## gallium nitride Ga2N in P21212
ML-r2SCAN meta-GGA results
opaque-surface solar absorptance α_sol: 54 %